The numbers that follow are not calculations or measurements: all are machine-learned estimates of what the specified method would give. Some random noise has been added.

Within ML-predicted HSE06, the complex binding energy (sum of the two neutral formation energies minus that of the neutral pair) for the nearest-neighbour configuration of Mn at a site normally held by W and Mn at an interstitial site in bulk 2H-WS2 comes to 2.0 eV.
With the ML-predicted HSE06 functional, the pair stabilization energy (energy saved by combining two neutral defects into a neutral complex) for a single Pt interstitial directly beside one Ta atom in place of a host Be atom in BeO (P63mc) works out to about 2.65 eV.
Within ML-predicted HSE06, the neutral binding energy (referenced to the two isolated neutral defects, positive if pairing is favoured) for substitutional O on the Te site as a nearest neighbour of an interstitial Cu atom in zinc-blende CdTe comes to 0.4 eV.
ML-predicted HSE06 predicts the pairing energy (isolated neutral defects minus neutral pair, positive if bound) for a single Cl interstitial next to the Ag-on-Zn substitution in zinc-blende ZnS to be 1.4 eV.
Going by ML-predicted HSE06, the pair binding energy (energy of the isolated neutral defects minus that of the neutral pair) for an adsorbed Mo atom paired with one vanadium atom adsorbed on the sheet at nearest-neighbour distance in monolayer MoTe2 should be about 2.5 eV.
